Estimated by a model fitted to DFT

| Compound | Space group | Case | Theory | Result |
|---|---|---|---|---|
| Hf0.5Zr0.5O2 in hafnia's polar orthorhombic form, with Hf and Zr in alternate (001) planes | - | nearest-neighbour pair of one Fe atom in place of a host Hf atom and Ti substituting for Hf | ML-predicted HSE06 | E_B (neutral) 0.16 eV |
| ZB InP | - | complex of a C_P substitution and Te on the P site | estimated HSE06 | complex binding energy with E_F at the conduction band's bottom 0.39 eV |
| 3C-SiC | - | interstitial hydrogen paired with an extra, interstitial manganese atom | surrogate HSE06 | binding energy (positive if they attract) (between neutral defects) 2.08 eV |
| wurtzite AlN | P63mc | Y at a site normally held by Al and the Na interstitial on neighbouring sites | ML-HSE06 | binding energy (positive if they attract) (between neutral defects) 0.35 eV |
| rock-salt MgO | - | nearest-neighbor pair of niobium substituting for magnesium and lutetium on the magnesium site | ML-predicted HSE06 | binding energy with the Fermi level at the conduction band's bottom 0.92 eV |
| β-Ga2O3 | C2/m | Li_Ga-Re_Ga pair | ML-HSE06 | binding energy (positive if they attract) (Li_Ga(-2) + Re_Ga(+1) → Li_Ga–Re_Ga(-1)) 1.03 eV |
| θ-Al2O3 | - | complex of a Nb atom occupying an Al site and a C interstitial | estimated HSE06 | binding energy (positive if they attract) (Nb_Al(+2) + C_i(+1) → Nb_Al–C_i(+3)) -1.03 eV |
| zircon, ZrSiO4 | - | C_O-N_i pair | estimated HSE06 | energy released by the reaction C_O(+3) + N_i(+1) → C_O–N_i(+4) 4.14 eV |
| monoclinic HfO2 | P21/c | Lu atom occupying a Hf site beside As at an O site | surrogate HSE06 | binding energy of the neutral pair 2.41 eV |
| diamond cubic Si | - | complex of As occupying one Si site and Li at an interstitial site at nearest-neighbour separation | ML-HSE06 | binding energy (positive if they attract) (As_Si(+1) + Li_i(+1) + 2 e⁻ → As_Si–Li_i(0)) 0.04 eV |
| zinc-blende GaAs | - | nearest-neighbor pair of a P atom occupying an As site and Mg on the Ga site | ML-HSE06 | E_B (neutral) 0.19 eV |
| crystalline InGaZnO4, with Ga and Zn ordered in rows | - | substitutional Sr on the Zn site with As substituting for O as its nearest neighbour | ML-predicted HSE06 | binding energy (positive if they attract) (As_O(0) + Sr_Zn(0) → As_O–Sr_Zn(0)) 0.12 eV |
| zinc-blende ZnSe | - | interstitial F next to interstitial H | estimated HSE06 | binding energy (positive if they attract) (F_i(-1) + H_i(+1) → F_i–H_i(0)) 0.96 eV |
| wurtzite GaN | P63mc | nearest-neighbor pair of an O atom at an interstitial site and As replacing a N atom | estimated HSE06 | binding energy of the +2 complex 1.07 eV |
| rutile GeO2 | - | nearest-neighbour pair of one Cu atom in an interstitial position and a single O vacancy | estimated HSE06 | binding energy (positive if they attract) (v_O(+2) + Cu_i(+2) → v_O–Cu_i(+4)) -1.05 eV |
| monoclinic ZrO2 | - | Hf on Zr's site next to Se on O's site | ML-predicted HSE06 | binding energy associated with Hf_Zr(0) + Se_O(+4) → Hf_Zr–Se_O(+4) 0.05 eV |
| diamond | - | S on C's site next to interstitial Na | estimated HSE06 | binding energy for all-neutral constituents 2.63 eV |
| hexagonal BN | - | Ti in place of one B atom beside Al in place of one B atom | ML-estimated HSE06 | charge-neutral pair binding energy 0.33 eV |
| tetragonal SrTiO3 | - | As on O's site next to In on Sr's site | surrogate HSE06 | binding energy in the neutral charge state 1.95 eV |
| SiGe, ordered as zinc blende (the real alloy is random) | - | Sc on Ge's site next to interstitial O | estimated HSE06 | pair binding energy at total charge -1 0.53 eV |
| bixbyite In2O3 | Ia-3 | Be at an In site next to a Ca_In substitution | estimated HSE06 | binding energy with the Fermi level at the host's own trapped hole's level 1.06 eV |
| zinc-blende GaP | F-43m | Sc-on-Ga substitution with F substituting for P as its nearest neighbour | ML-estimated HSE06 | binding energy of the complex formed via F_P(-2) + Sc_Ga(0) → F_P–Sc_Ga(-2) 0.99 eV |
| orthorhombic Si2N2O | - | I_N-V_O complex | ML-predicted HSE06 | binding energy (attraction positive) for I_N(0) + v_O(0) → I_N–v_O(0) 1.28 eV |
| beta-Si3N4 | P63/m | P_Si substitution paired with Sc in place of one Si atom | surrogate HSE06 | pair binding energy for a Fermi level at the valence band's top 0.48 eV |
| rhombohedral LaAlO3 | - | 1NN complex of the In_La substitutional defect with the Si_Al substitutional defect | estimated HSE06 | binding energy of the pair in charge state +2 -0.04 eV |
| hafnon, HfSiO4 | - | complex of In on the Hf sublattice and one Cu atom in place of a host Hf atom at nearest-neighbour separation | estimated HSE06 | pair binding energy (Cu_Hf(+1) + In_Hf(-1) → Cu_Hf–In_Hf(0)) 0.61 eV |
| A-type La2O3 | - | Mg replacing a La atom beside C at a La site | ML-estimated HSE06 | binding energy with the Fermi level at mid-gap 0.58 eV |
| rutile TiO2 | - | substitutional Ga on the Ti sublattice next to interstitial Ni | ML-predicted HSE06 | pair binding energy (Ga_Ti(+1) + Ni_i(+2) → Ga_Ti–Ni_i(+3)) 0.33 eV |
| wurtzite ZnO | P63mc | C atom occupying an O site next to a Fe interstitial | surrogate HSE06 | binding energy (positive if they attract) (C_O(0) + Fe_i(+2) → C_O–Fe_i(+2)) 1.73 eV |
| germanium | - | complex of one Sb atom in place of a host Ge atom and a single B atom replacing Ge at nearest-neighbour separation | ML-predicted HSE06 | neutral binding energy 1.09 eV |
| ceria (CeO2) | - | Y_Ce-Na_i pair | estimated HSE06 | binding energy (positive if they attract) (Y_Ce(-1) + Na_i(+1) → Y_Ce–Na_i(0)) 0.44 eV |